Machine-learning estimates for real and hypothetical materials

Calculations on MgLi<sub>2</sub>P<sub>4</sub>O<sub>12</sub> (#14) with ML-r²SCAN yield an effective hole mass of 11.6 m0.
Calculations on Cd0.4375Mg0.5625S0.875Te0.125/In0.125Al0.3125Ga0.5625As on GaAs(001) with ML-HSE06+SOC (remark: this method failed a lab check) yield a barrier height for holes going from Cd<sub>0.4375</sub>Mg<sub>0.5625</sub>S<sub>0.875</sub>Te<sub>0.125</sub> to In<sub>0.125</sub>Al<sub>0.3125</sub>Ga<sub>0.5625</sub>As of -1.16 eV.
Calculations on Ru<sub>2</sub>FeGa<sub>3</sub>V<sub>3</sub>Be<sub>3</sub> (#25) with ML-r²SCAN yield a compression modulus of 181 GPa.
With ML-r²SCAN, we obtain for Cs<sub>7</sub>MnAl<sub>4</sub>Cu<sub>35</sub>P<sub>14</sub>Pt<sub>7</sub> (#63) a plasma frequency ω<sub>p</sub> of 2.28 eV.
Calculations on Y6Cu3PdAu2 (P-3m1) with ML-r2SCAN, from the Fermi surface yield a mean plasma frequency of 4.27 eV.
With ML-r2SCAN+rVV10 with HSE06 band edges, we obtain for ZrH<sub>2</sub>(101) [I4/mmm]/BaSe(100) [Fm-3m] (remark: this method failed a lab check) an n-type Schottky barrier height of 0.37 eV.
Calculations on Nb<sub>2</sub>CuO<sub>6</sub> (#14) with ML-HSE yield a high-frequency dielectric constant ε<sub>∞</sub> of 4.96.
Calculations on C20H14ClN (P-1) with ML-r2SCAN+rVV10 yield an effective hole mass of 8.3 m0.
With ML-r2SCAN with HSE06 band edges, we obtain for TaB on GaP(001) (remark: this method failed a lab check) an n-type Schottky barrier height of 1.12 eV.
With ML-r²SCAN, we obtain for GaIr<sub>2</sub>Li (#123) a modulus of rigidity of 95 GPa.
Calculations on amorphous 32.5Al<sub>2</sub>O<sub>3</sub>–38.4ZnO–29.1SnO<sub>2</sub> (mol%) with ML-r²SCAN (remark: a learned potential made the glass) yield a dielectric constant κ (static) of 11.3.
With ML-HSE, we obtain for K8Cr3O12I2 (P63/m) a predicted band gap of 3.53 eV.
Calculations on the Pd host with Br solute at T = 400 K with ML-r²SCAN yield a GB segregation free energy of -0.85 eV.
Calculations on the HfOSe(001) surface (#129) with ML-r2SCAN+rVV10 yield an E<sub>vac</sub> − E<sub>VBM</sub> of 6.48 eV.
With ML-r2SCAN+rVV10, we obtain for AlCuSiTe<sub>4</sub> (#82) (temp. 300 K) an isotopically pure lattice thermal conductivity of 6.0 W m-1 K-1.
Calculations on amorphous Zr<sub>26</sub>Si<sub>19</sub>Te<sub>26</sub>Se<sub>29</sub> with ML-r2SCAN+rVV10 (remark: a learned potential made the glass) yield a Young's modulus of 35.2 GPa.